README: all listed values are machine-learned estimates of what the stated method would give and should not be cited as calculations or measurements. Some random noise has been added.

The best-site segregation energy obtained with ML-estimated r2SCAN for Zn on the Si sublattice sitting between the Cr3Si film and the Si(110) surface (remark: an idealized interface) is -1.9 eV.
System: Mo on Si's site next to interstitial B in diamond cubic Si (Fd-3m); functional: ML-estimated HSE06; binding energy (positive if they attract) (between neutral defects): about 3.0 eV.
Evaluating the interfacial work of separation (both surfaces relaxed, impurity retained by the one that binds it more strongly) for the Tl(0001)/TaC(001) interface with F at 3.0 atoms per nm² (remark: this method has passed no lab check, and failed one on pairs that react) with ML-estimated r²SCAN+rVV10 gives 1.0 J m⁻².
When LaAlO3(11-20) covered first with 4.9 atoms/nm² of N and then with V(110) (remark: this method failed a lab check: a work of adhesion's change between two substrates) is treated with ML-estimated r²SCAN+rVV10, the work of separation is 2.47 J m⁻².
Property: incremental binding energy (separate cluster and interstitial minus the combined complex, all neutral); system: an interstitial F atom trapped by a cluster of three N substituted next to a vacancy in Ge; ML-estimated HSE06 value: about 2.35 eV.
Next is the complex formed by interstitial Ta and Sb at a substitutional site (Ta_i–Sb_Ge) in diamond-cubic Ge, where ML-estimated HSE06 puts the binding energy (positive if they attract) (between neutral defects) at about 0.4 eV.
Property: interstitial binding energy (relative to the existing neutral cluster and a distant neutral interstitial, positive if bound); system: the C interstitial added to a monovacancy with three In substituted in its first shell in silicon (Si); ML-estimated HSE06 value: 3.60 eV.
The interface segregation energy (lowest-energy interface site minus semiconductor bulk site) obtained with ML-estimated r2SCAN for interstitial Na sitting between the YGe (CrB type) film and the Si(111) surface (remark: an idealized interface) is about -0.28 eV.
For the segregation energy per atom (most stable interface position minus a position inside the semiconductor) for Hf2Si (CuAl2 type) on SiGe(001) with an extra Na atom between lattice sites at the interface (remark: an idealized interface), the ML-estimated r2SCAN value is -1.6 eV.
With ML-estimated r²SCAN+rVV10, the relaxed separation work for the Ti(0001)/TiB(210) junction incorporating H impurities at 2.6e14 cm⁻² (remark: this method has passed no lab check, and failed one on pairs that react) is 4.06 J m⁻².
ML-estimated HSE06 puts the binding energy (positive if they attract) (between neutral defects) for a vanadium substitutional neighboring an interstitial molybdenum atom in diamond cubic Si (Fd3̄m) at about 1.8 eV.
The dopant segregation energy (positive if the dopant prefers the semiconductor interior to every interface site) that ML-estimated r2SCAN assigns to the Be_Si substitutional defect at the Si(001) face beneath a layer of CaGe (remark: an idealized interface) is -0.7 eV.
Using ML-estimated r²SCAN+rVV10, we find that the relaxed film-substrate work of separation for Pd(001) bonded to ZnO(10-10) with 4.8 B atoms per square nanometre in between (remark: this method failed a lab check: a work of adhesion's change between two substrates) is 2.25 J m⁻².
According to ML-estimated r2SCAN, the solute segregation energy (energy with the dopant at its preferred interface site less that with it in the semiconductor) for a single Sn atom replacing Si at the interface that SiGe(001) forms with VPt3 (remark: an idealized interface) equals -0.7 eV.
For the dopant segregation energy for ScSi on Si(111) with interstitial Al at the interface (remark: an idealized interface), the ML-estimated r2SCAN value is -1.1 eV.
ML-estimated r2SCAN segregation energy (negative when the best interface site is more stable than a site inside the semiconductor) for the Zr interstitial at the junction of ScPt (relaxed from COD 1523662) and SiGe(001) (remark: an idealized interface): about -1.5 eV.
Method: ML-estimated r²SCAN+rVV10; property: work of separation (relaxed, with the impurity staying on whichever surface gives the lower energy); structure: a layer of Ir(111) on a substrate of La2O3(0001) with O at an areal density of 11.2 nm^-2 sandwiched between them (remark: this method failed a lab check: a work of adhesion's change between two substrates); value: 1.1 J m⁻².
